# ML estimates for real and hypothetical materials

Task: estimate the ML-r²SCAN result for ZnSeO4 in P-1.
Answer: minimum lattice thermal conductivity 1.01 W/(m K)

Task: estimate the ML-r2SCAN and r2SCAN+rVV10 result for monoclinic K₃GaS₃ in P2₁/c.
Answer: highest polar longitudinal frequency 388 cm-1

Q: What does ML-r²SCAN give for rhombohedral RhPt₃P₈ in R3̄?
A: The width of hyperbolic range is 0.000 eV.

Q: What does ML-r2SCAN+U give for monoclinic MnTaVO₆ in Cm?
A: The highest longitudinal phonon frequency at gamma is 932 cm-1.